1. intermetallic Hf₂AgSn₁₂Au₉ (Fd3̄m, cubic), (110) surface plane: ML-DFT (r2SCAN) E_surf 0.66 J/m²
2. W₅N₈ (tungsten nitride) (P6₃/mmc, hexagonal), (101̄4) surface plane: ML-DFT (r2SCAN) E_surf 1.98 J/m²